a-Sb₀.₃₁Se₀.₄₈S₀.₂₁ | ML-r2SCAN+rVV10 (remark: a learned potential made the glass) | density 4.70 g/cm³
amorphous W58Hf42 oxynitride with 50% N | ML-r2SCAN+rVV10 (remark: a learned potential made the glass) | density 8.92 g/cm³
a-Zr₀.₄₁Ge₀.₂₆Ta₀.₂₂Te₀.₁₁O₂.₁₁ | ML-r2SCAN+rVV10 (remark: a learned potential made the glass) | density 5.64 g/cm³
amorphous silicon boron magnesium oxynitride (B/(Si+B+Mg) = 0.24, Mg/(Si+B+Mg) = 0.08, N/(N+O) = 0.76) | ML-r2SCAN+rVV10 (remark: a learned potential made the glass) | density 2.76 g/cm³
a-In₀.₁₃Ge₀.₄₉S₀.₃₈ | ML-r2SCAN+rVV10 (remark: a learned potential made the glass) | density 4.45 g/cm³
a-Ti₀.₇₄Nb₀.₂₆O₂.₁₃ | ML-r2SCAN+rVV10 (remark: a learned potential made the glass) | density 4.14 g/cm³
a-Te₀.₅In₀.₄₃Ge₀.₀₇O₁.₇₈₅ | ML-r2SCAN+rVV10 (remark: a learned potential made the glass) | density 5.91 g/cm³
a-Si₀.₆Ca₀.₃Ti₀.₁O₁.₇ | ML-r2SCAN+rVV10 (remark: a learned potential made the glass) | density 2.73 g/cm³
amorphous Hf71Pb29 oxynitride with 5% N | ML-r2SCAN+rVV10 (remark: a learned potential made the glass) | density 9.04 g/cm³
a-Si₀.₆₄Ca₀.₂₈Ti₀.₀₈O₁.₇₂ | ML-r2SCAN+rVV10 (remark: a learned potential made the glass) | density 2.67 g/cm³
a-Nb₀.₈₁Hf₀.₁₉O₂.₄₁ | ML-r2SCAN+rVV10 (remark: a learned potential made the glass) | density 4.94 g/cm³
amorphous Al77Ta16Pt7 | ML-r2SCAN (remark: a learned potential made the glass) | density 6.54 g/cm³
amorphous Si72B13Al12La3 oxide | ML-r2SCAN+rVV10 (remark: a learned potential made the glass) | density 2.36 g/cm³
amorphous W37S52Te11 | ML-r2SCAN+rVV10 (remark: a learned potential made the glass) | density 7.90 g/cm³
amorphous Ta57Si43 oxide | ML-r2SCAN+rVV10 (remark: a learned potential made the glass) | density 5.27 g/cm³
Co₀.₆₂Fe₀.₂₃W₀.₀₅B₀.₁ amorphous alloy | ML-r2SCAN (remark: a learned potential made the glass) | density 9.14 g/cm³
a-Ag₀.₆Ge₀.₁₈Te₀.₂₂ | ML-r2SCAN+rVV10 (remark: a learned potential made the glass) | density 8.05 g/cm³
a-Ge₀.₂₅As₀.₃₄Te₀.₄₁ | ML-r2SCAN+rVV10 (remark: a learned potential made the glass) | density 5.20 g/cm³
amorphous Cu68Hf17Si15 oxide | ML-r2SCAN+rVV10 (remark: a learned potential made the glass) | density 6.00 g/cm³
a-Ca₀.₆₇B₀.₃₃O₁.₁₆₅ | ML-r2SCAN+rVV10 (remark: a learned potential made the glass) | density 2.84 g/cm³
amorphous Fe35Co34B31 | ML-r2SCAN (remark: a learned potential made the glass) | density 7.58 g/cm³
a-Ge₀.₀₇Sb₀.₀₅Se₀.₈₈ | ML-r2SCAN+rVV10 (remark: a learned potential made the glass) | density 4.33 g/cm³
a-Al₀.₃₃Si₀.₃₃Ge₀.₂₉B₀.₀₅O₁.₈₁ | ML-r2SCAN+rVV10 (remark: a learned potential made the glass) | density 2.93 g/cm³
amorphous Ga18Se32Te50 | ML-r2SCAN+rVV10 (remark: a learned potential made the glass) | density 5.23 g/cm³
amorphous Ta71Si20Hf9 oxide | ML-r2SCAN+rVV10 (remark: a learned potential made the glass) | density 6.58 g/cm³
amorphous Zn38Zr24Hf21Si17 oxide | ML-r2SCAN+rVV10 (remark: a learned potential made the glass) | density 5.95 g/cm³
a-Hf₀.₃₇Si₀.₃₂Ge₀.₃₁O₂ | ML-r2SCAN+rVV10 (remark: a learned potential made the glass) | density 5.17 g/cm³
a-Si₀.₄₄B₀.₃₆P₀.₂O₁.₉₂ | ML-r2SCAN+rVV10 (remark: a learned potential made the glass) | density 2.18 g/cm³
a-Al₀.₆₂Ti₀.₂₃Si₀.₁La₀.₀₅O₁.₆₆₅ | ML-r2SCAN+rVV10 (remark: a learned potential made the glass) | density 3.49 g/cm³
Zr₀.₄₇Au₀.₂₅Ta₀.₁₉Cu₀.₀₉ amorphous alloy | ML-r2SCAN (remark: a learned potential made the glass) | density 11.22 g/cm³
amorphous silicon aluminum yttrium oxynitride (Al/(Si+Al+Y) = 0.33, Y/(Si+Al+Y) = 0.06, N/(N+O) = 0.5) | ML-r2SCAN+rVV10 (remark: a learned potential made the glass) | density 3.09 g/cm³
a-Hf₀.₇₄Nb₀.₁₂S₀.₁₄ | ML-r2SCAN+rVV10 (remark: a learned potential made the glass) | density 12.50 g/cm³